Machine-learning estimates, not calculations

| compound | space group | case | functional | result |
|---|---|---|---|---|
| beta-Ga2O3 | C2/m | Ta on Ga's site next to interstitial Be | ML-HSE06 | pairing energy for $\mathrm{Ta_{Ga}}^{0}$ + $\mathrm{Be_{i}}^{0}$ -> ($\mathrm{Ta_{Ga}}$-$\mathrm{Be_{i}}$)$^{0}$ (energy released on pairing) 0.36 eV |
| HfO$_{2}$ | Pca2$_{1}$ | $\mathrm{S_{O}}$–$\mathrm{Sr_{Hf}}$ | ML-estimated HSE06 | pairing energy for Fermi level at the host's own trapped hole's level (energy released on pairing) 0.9 eV |
| HfZrO$_{4}$ | Pc | $\mathrm{Ca_{Zr}}$–$\mathrm{Sc_{Zr}}$, ordered arrangement of the alloy atoms | ML-HSE06 | pairing energy for $\mathrm{Ca_{Zr}}^{0}$ + $\mathrm{Sc_{Zr}}^{0}$ -> ($\mathrm{Ca_{Zr}}$-$\mathrm{Sc_{Zr}}$)$^{0}$ (energy released on pairing) 0.75 eV |
| 2H-MoS$_{2}$ | - | $\mathrm{P_{S}}$–$\mathrm{Zn_{Mo}}$ | estimated HSE06 | pairing energy for E$_{F}$ at midgap (energy released on pairing) 0.33 eV |
| wurtzite AlN | P63mc | interstitial N next to interstitial Na | ML-HSE06 | pairing energy for $\mathrm{N_{i}}^{3-}$ + $\mathrm{Na_{i}}^{1+}$ -> ($\mathrm{N_{i}}$-$\mathrm{Na_{i}}$)$^{2-}$ (energy released on pairing) 2.43 eV |